Machine-learning estimates for known or invented materials (not simulated directly)

## C₄H₁₄F₂N₂O₁₀P₂Pa₂(001) surface (space group P-1, no. 2), from the bulk band edges
ML-r2SCAN+rVV10 results
ionization potential: 6.75 eV

## melt-quenched amorphous 88.7TiO₂·8.2TeO₂·3.1Ta₂O₅
ML-r2SCAN+rVV10 results
remark: a learned potential made the glass
formation energy per atom (E_form): -3.11 eV per atom

## MgZn₃InGaAu₂ (space group Pm-3m, no. 221)
ML-r²SCAN results
estimated band gap E_g: 0.00 eV

## GaSbTe (space group Pnma, no. 62)
ML-HSE06 results
estimated band gap E_g: 1.14 eV

## SnSiO4 (space group Cc), La on Si's site, in the growth that favours it most
ML-r2SCAN with HSE06 band edges results
remark: further charges may be stable
midgap formation energy: 3.77 eV

## CsRbPdSe₂(101) surface (space group Imm2, no. 44), from the bulk band edges
ML-HSE06 results
ionization potential: 3.75 eV

## Be₆CaZr(BO₃)₆ (space group R-3, no. 148)
ML-HSE06 results
estimated band gap E_g: 6.15 eV

## GeZr3N4 (space group P3m1)
ML-r²SCAN results
bulk modulus K: 196 GPa

## Li5V4N8 (space group Pmna)
ML-r²SCAN results
estimated band gap E_g: 0.00 eV

## melt-quenched amorphous Si₀.₈Y₀.₁₄La₀.₀₆O₁.₀₃₁N₀.₅₈
ML-HSE06 results
remark: a learned potential made the glass
estimated gap with tail states: 4.50 eV

## single-layer PtSe₂ supported on VS₂
ML-r2SCAN+rVV10 results
energy per unit area to separate the interface into unrelaxed slabs: 0.31 J/m^2

## LaRuSiH (space group P4/nmm, no. 129)
ML-r²SCAN results
bulk modulus K: 90 GPa

## hafnium (space group I4₁/amd, no. 141), dilute Mn dopant
ML-r²SCAN results
heat of solution with respect to the pure elemental solute: 0.42 eV

## K7NaMg4O8 (space group Pm), Mg vacancy, in the growth that favours it most
ML-r2SCAN with HSE06 band edges results
remark: further charges may be stable
midgap formation energy: 1.49 eV

## Ta(110)/BaZrO₃(100) Schottky contact, lattice match 2
ML-r2SCAN+rVV10 with HSE06 band edges results
remark: this method failed a lab check
Schottky barrier to the conduction band: 0.86 eV

## Li₂TlGaO₄ (space group I-42m, no. 121)
ML-r2SCAN+U results
bulk modulus K: 91 GPa

## V12Zn3SiAu3 (space group Cm), (110) surface
ML-PBEsol results
work function: 4.35 eV

## F-43m BN(110) on Fdd2 PdF4(100)
ML-r2SCAN+rVV10 results
remark: this method failed a lab check
W_sep: 2.26 J/m^2

## junction between BiScO₃ and YGaₓLu₁₋ₓO₃ (x = 0.25), pseudomorphic on SrSn₀.₅Ti₀.₅O₃(001)
an ML model of a dielectric-dependent hybrid+SOC results
remark: this method failed a lab check
conduction band lineup (second layer measured from the first layer): 2.07 eV

## CuPd(110)–Li₃PO₄(010) interface
ML-r2SCAN+rVV10 with HSE06 band edges results
Schottky barrier to the conduction band: 4.63 eV

## MoIrSi (space group Pnma, no. 62)
ML-r²SCAN results
rigidity modulus: 121 GPa

## a-HfO₂ with a largely disordered Ta₃Ba metal gate
ML-r²SCAN results
remark: a learned potential made the glass
work per unit area to separate the interface without relaxation: 3.13 J/m^2

## amorphous SiO2/HfO2 with an oxide layer of 75% Ho and 25% Pb
ML-r²SCAN results
remark: a learned potential made the glass; this method failed a lab check; the HfO2 is largely crystalline
gate threshold voltage shift: -0.512 V

## Rh₄Zn₂Ga₃ (space group I4/mmm, no. 139), interchange of one Rh atom and one Ga atom, charge: 0
ML-r²SCAN results
ΔE for site exchange of a nearby atom pair: 1.81 eV

## In0.375Al0.625As/Al0.75Ga0.25As0.625P0.375 on GaAs(001)
ML-HSE06+SOC results
remark: this method failed a lab check
valence band lineup (first layer measured from the second layer): 0.35 eV

## Na3Li3As2 (space group P21/m)
ML-HSE06 results
estimated band gap E_g: 1.31 eV

## melt-quenched amorphous Ge₁₈Si₂₂Te₆₀
ML-HSE06 results
remark: a learned potential made the glass
estimated band gap excluding tail states: 1.52 eV

## GdVGaPO₈ (space group Cmcm, no. 63)
ML-HSE06 results
static ε_r: 11.2

## ZnS0.125Se0.875/In0.1875Al0.6875Ga0.125As on In0.9375Al0.0625As(001)
ML-HSE06+SOC results
remark: this method failed a lab check
valence band lineup (first layer measured from the second layer): -0.47 eV

## a-ZrO₂ with a crystalline Ni₃Al metal gate
ML-r²SCAN results
remark: a learned potential made the glass
work per unit area to separate the interface without relaxation: 1.83 J/m^2

## Ti₃SiC₂/ZnO(10-10) stack
ML-r2SCAN with HSE06 band edges results
remark: this method failed a lab check
Schottky barrier to the conduction band: -0.24 eV

## hafnium titanate (space group P-1, no. 2), Na at an interstitial site (Naᵢ)
an ML model of the study of a defect (r2SCAN, against HSE06's band edges) results
remark: further charges may be stable
ΔH_f of the defect at E_F = E_VBM + E_g/2 in its most favorable growth limit: 1.40 eV